Calculated results with some random noise added

{"formula": "wurtzite ZnO", "sg": "P63mc", "case": "Ga on Zn's site next to Si on Zn's site", "xc": "approximate hybrid DFT (HSE06)", "pairing energy (positive means attraction) for Fermi level at the valence band maximum [eV]": -1.04}
{"formula": "hexagonal La2O3", "sg": "P-3m1", "case": "N on O's site next to Y on La's site", "xc": "approximate hybrid DFT (HSE06)", "remark": "the host may rearrange around N_O–Y_La(+3); the host may rearrange around N_O(+3); N_O(+3) may not be converged", "pairing energy (positive means attraction) for (N_O-Y_La)[3+] from N_O[3+] + Y_La[0] [eV]": 0.46}
{"formula": "sapphire (alumina)", "case": "C_Al-H_i complex", "xc": "approximate hybrid DFT (HSE06)", "remark": "C_Al–H_i(+2) may not be converged", "pairing energy (positive means attraction) for Fermi level at the valence band maximum [eV]": 0.41}
{"formula": "monoclinic hafnium oxide", "sg": "P21/c", "case": "N_O-S_O complex", "xc": "approximate hybrid DFT (HSE06)", "remark": "a level of N_O–S_O may be missing", "pairing energy (positive means attraction) for neutral pair from neutral constituents [eV]": 0.5}
{"formula": "wurtzite GaN", "sg": "P63mc", "case": "Sn on Ga's site next to a vacancy of N", "xc": "approximate hybrid DFT (HSE06)", "pairing energy (positive means attraction) for (Sn_Ga-V_N)[2+] from Sn_Ga[+] + V_N[+] [eV]": 0.69}
{"formula": "ZrSiO4", "sg": "I41/amd", "case": "vacancy of Zr next to interstitial H", "xc": "approximate hybrid DFT (HSE06)", "remark": "the host may rearrange around v_Zr–H_i(+1); the host may rearrange around v_Zr(0)", "pairing energy (positive means attraction) for (V_Zr-H_i)[+] from V_Zr[0] + H_i[+] [eV]": 1.95}
{"formula": "silicon", "case": "Se_Si-O_i complex", "xc": "approximate hybrid DFT (HSE06)", "pairing energy (positive means attraction) for (Se_Si-O_i)[0] from Se_Si[0] + O_i[0] [eV]": 0.09}
{"formula": "zinc-blende SiGe", "case": "Sn_Ge-Sn_Ge complex, atomically ordered alloy", "xc": "approximate hybrid DFT (HSE06)", "remark": "Sn_Ge–Sn_Ge(0) can rearrange into a lower defect; Sn_Ge(0) can rearrange into a lower defect", "pairing energy (positive means attraction) for (Sn_Ge-Sn_Ge)[0] from Sn_Ge[0] + Sn_Ge[0] [eV]": 0.44}